Task: estimate the ML-PBE0 result for Hg₃La₂Ag₃IrF₁₈ [Pm].
Answer: predicted band gap 2.5 eV

Q: What does ML-r²SCAN+rVV10 with HSE06 band edges give for Al(100)/1L SnSe₂ (remark: this method failed a lab check)?
A: The n-type Schottky barrier is 0.3 eV.

Task: estimate the ML-r2SCAN result for SrAg₂AuIn [Imm2].
Answer: modulus of rigidity 15 GPa

Q: What does ML-r2SCAN give for EuHfO₃Cl(20-1) surface [C2/m]?
A: The IP is 7.0 eV.